Estimated by a model fitted to DFT

At the ML-estimated HSE06 level, a Li_i interstitial next to interstitial N in α-quartz SiO2 (P3221) (remark: shallow levels aren't counted) shows a transition level above valence band (0/-2) of 7.67 eV.